Estimates for ideal, clean interfaces

[ML-predicted r²SCAN+rVV10] Co2AlSi2(0001) deposited on PdGe(111): work of separation = 2.39 J/m²
[ML-predicted r²SCAN+rVV10] HfGe2(010) deposited on ZrSi2(001): work of separation = 2.61 J/m²
[ML-predicted r²SCAN+rVV10] Cmcm ZrSi(001) on R-3m RbLaO2(0001) (remark: this method failed a lab check: work of separation): work of separation = 0.26 J/m²
[ML-predicted r²SCAN+rVV10] Ce(001) on Sc2Si2O7(110) (thortveitite structure) (remark: this method failed a lab check: a work of adhesion's change between two substrates): work of separation = 1.3 J/m²
[ML-predicted r²SCAN+rVV10] MoP(0001) deposited on Pt2Ge(10-10): work of separation = 4.41 J/m²
[ML-predicted r²SCAN+rVV10] NiSb2(010) deposited on KAlF4(102) (remark: this method failed a lab check: work of separation): work of separation = 0.21 J/m²
[ML-predicted r²SCAN+rVV10] PdHg(110) deposited on Nb3Te(111): work of separation = 2.8 J/m²
[ML-predicted r²SCAN+rVV10] R-3m RbSmSe2(10-14) on F-43m TmNiSb(110): work of separation = 1.04 J/m²
[ML-predicted r²SCAN+rVV10] TaB2(10-12) deposited on YbPd(110): work of separation = 2.78 J/m²
[ML-predicted r²SCAN+rVV10] RuAl(110)–rock salt-type KCl(001) interface (remark: this method failed a lab check: a work of adhesion's change between two substrates): work of separation = 0.43 J/m²
[ML-predicted r²SCAN+rVV10] CuAl2(110) deposited on NbPd3(112): work of separation = 3.72 J/m²
[ML-predicted r²SCAN+rVV10] Pd3Sn(100) deposited on Sc2Te3(001) (remark: this method failed a lab check: work of separation): work of separation = 1.73 J/m²
[ML-predicted r²SCAN+rVV10] DyH2(111) deposited on BaAg2(112): work of separation = 1.13 J/m²
[ML-predicted r²SCAN+rVV10] Mo3Ge(110) deposited on TmAu(110): work of separation = 3.42 J/m²
[ML-predicted r²SCAN+rVV10] P-1 Bi4O7(100) on P-3m1 Pr2O3(01-11): work of separation = 2.14 J/m²
[ML-predicted r²SCAN+rVV10] Sn(101) deposited on BaWO4(101) (remark: this method failed a lab check: work of separation): work of separation = 0.36 J/m²
[ML-predicted r²SCAN+rVV10] monoclinic Al2O3(100) deposited on ZnGa2O4(100): work of separation = 1.35 J/m²
[ML-predicted r²SCAN+rVV10] R32 Ni3Se2(11-20) on R3m NiS(11-20): work of separation = 2.09 J/m²
[ML-predicted r²SCAN+rVV10] SrMg(100) deposited on TaMoN(001): work of separation = 1.71 J/m²
[ML-predicted r²SCAN+rVV10] hexagonal C(0001) deposited on CrB(010): work of separation = 1.44 J/m²
[ML-predicted r²SCAN+rVV10] R-3c Ti2O3(0001) on R-3m Al4C3(0001) (remark: this method failed a lab check: work of separation): work of separation = 1.55 J/m²
[ML-predicted r²SCAN+rVV10] CdTe(110) deposited on BeTe(110): work of separation = 0.15 J/m²
[ML-predicted r²SCAN+rVV10] YB12(110) deposited on ZnSnF6(01-12) (remark: this method failed a lab check: work of separation): work of separation = 1.12 J/m²
[ML-predicted r²SCAN+rVV10] CuSe2(010) deposited on cubic HfO2(111) (remark: this method failed a lab check: work of separation): work of separation = 0.29 J/m²